At the ML-r2SCAN with spin–orbit coupling level, NaCaHgSb in F4̄3m shows a valence-band spin-splitting coefficient α of 0.4859 eV Å.

At the ML-r2SCAN+rVV10 level, TiN(100) [Fm3̄m] on top of NiSb(101̄0) [P6₃/mmc] shows a shortest interatomic distance across the interface of 2.88 Å.